Learned estimates of DFT results for real and hypothetical materials

We ran ML-r2SCAN+rVV10 on the (001) surface of Be2SnSiP4 (space group I-42m) and found that its surface energy γ is 1.28 J m⁻².

When the (031) facet of TiV2B4 (titanium vanadium boride) (space group Immm) is calculated with ML-r²SCAN, the WF is 4.40 eV.

When intermetallic U2MgZn3Sn4 (space group P-4m2) is calculated with ML-r²SCAN, the Drude plasma energy ħΩ_p is 2.87 eV.

We ran ML-r²SCAN on V12MoSn3 (space group C2/m) and found that its enthalpy of formation is -0.09 eV per atom.

We ran ML-r2SCAN+rVV10 with HSE06 band edges on bcc tungsten(110) on orthorhombic sodium pentasulfide (011), lattice match 2 (remark: this method failed a lab check) and found that its Schottky barrier to the conduction band is 2.06 eV.

When La2IrAuC (space group P4/mmm) is calculated with ML-r²SCAN, the Drude plasma energy ħΩ_p is 4.37 eV.

When Fr2TlYF6 (space group Fm-3m) is calculated with ML-r²SCAN, the shear modulus is 12.8 GPa.

When LiCrP2S6 (space group Fdd2) is calculated with ML-r²SCAN, the shear modulus is 14.9 GPa.